Rough figures, taken from calculations and perturbed at random

1. zinc-blende GaAs, Mn_i diffusion, +1 charge state, unpaired electrons: 4: approximate HSE 3D migration barrier 0.28 eV
2. zinc-blende AlAs, Al-vacancy-assisted migration of Al-site Ge, -2 charge state: approximate HSE 3D migration barrier 1.97 eV
3. monoclinic HfO2 (space group P21/c), Lu on Hf's site next to Sn on Hf's site: approximate HSE association energy ((Lu_Hf-Sn_Hf)¹⁺ from Lu_Hf¹⁺ + Sn_Hf⁰, energy cost of separating the pair) 0.11 eV
4. hexagonal GaN, Si_Ga-N_i associate: approximate HSE (1+/0) defect level above the top of the valence band 1.76 eV
5. baddeleyite (ZrO2), Ca_Zr-Hf_Zr associate: approximate HSE (remark: the host may rearrange around Ca_Zr–Hf_Zr(0); the host may rearrange around Ca_Zr(0)) association energy (neutral defects, energy cost of separating the pair) 0.4 eV
6. bixbyite In2O3 (space group Ia-3), Zr on In's site next to a vacancy of In: approximate HSE association energy (neutral defects, energy cost of separating the pair) 1.19 eV
7. θ-Al2O3 (space group C2/m, #12), F_O-N_O associate: approximate HSE (0/2-) defect level above the top of the valence band 6.64 eV
8. Si2N2O (space group Cmc21), Al on Si's site next to O on N's site: approximate HSE association energy ((Al_Si-O_N)¹⁺ from Al_Si⁰ + O_N¹⁺, energy cost of separating the pair) 0.93 eV
9. rhombohedral perovskite LaAlO3, Mg_Al center: approximate HSE (0/1-) defect level above the top of the valence band 0.59 eV
10. hexagonal BN, C_N-Si_B associate: approximate HSE (remark: C_N–Si_B(-2) may not be converged) association energy (Fermi energy at the conduction band edge, energy cost of separating the pair) -0.54 eV
11. HfZrO4 (space group Pc), W on Hf's site next to Y on Hf's site, an ordered alloy: approximate HSE association energy ((W_Hf-Y_Hf)¹⁻ from W_Hf⁰ + Y_Hf¹⁻, energy cost of separating the pair) 0.05 eV
12. Si-I, Zn_Si-Cu_i associate: approximate HSE association energy (Fermi energy at the conduction band edge, energy cost of separating the pair) 1.31 eV
13. ordered zinc-blende SiGe, Ag_i diffusion, +1 charge state: approximate HSE 3D migration barrier 0.41 eV
14. α-quartz SiO2, Fe_i diffusion, +1 charge state, unpaired electrons: 3: approximate HSE migration barrier Em in the [0 0 1] direction 0.35 eV
15. 4H-SiC, Be_Si-Be_Si associate: approximate HSE (remark: Be_Si–Be_Si can rearrange into a lower defect) association energy ((Be_Si-Be_Si)³⁻ from Be_Si²⁻ + Be_Si¹⁻, energy cost of separating the pair) -0.25 eV
16. sphalerite ZnTe, Al_Zn-V_Zn associate: approximate HSE association energy (Fermi energy at the valence band edge, energy cost of separating the pair) 0.02 eV